Estimates, from a fitted model

# ML-estimated Poissons ratio; ML-estimated modulus of rigidity [gigapascals]; ML-estimated thermal conductivity κ [W m⁻¹ K⁻¹]
Ba0.92Ni4Sb6.91Sn5.09 | 0.27 45.1 15.8
Tb3YbCd3Cu16Ag | 0.31 41.8 36.6
CsRb2BrCl2 | 0.29 7.6 0.79
NdNb7O19 | 0.36 52 1.64
MgFe10O16 | 0.32 70 7.6
Y0.85Er0.15B6 | 0.29 81 38.3
TiZrON | 0.27 121 15.9
Ta0.02Nb0.98 (Im-3m) | 0.40 36.5 46.8
Cs2TaTlF8 | 0.33 9.5 0.54
Be3NbCd9NO13 | 0.35 42.2 2.32
Ti0.8H0.2N0.91 | 0.22 162 25.1
C6H5Hg0.05Cd0.95N8 | 0.33 6.2 2.02
Rh5C2 | 0.34 88 17.8
Cu4.222C0.97O0.03 | 0.34 51 28.2
ZnTiNi2Bi2 | 0.30 41.7 3.08
Ti3.12As0.88 | 0.28 66 4.72
La0.8Al0.2F3 | 0.32 36.0 2.50
ZrSn | 0.29 51 13.5
La7Zn9Ga4Ge19 | 0.27 40.3 13.4
Yb2Hf2O7 | 0.27 97 2.67
Na5NbSi8As8 (I-4) | 0.26 23.6 2.48
elemental fluorine | 0.27 3.52 2.33
BeSiSb2Pt2 | 0.31 53 5.6
MgPt0.08Pd2.92 | 0.35 46.7 40.8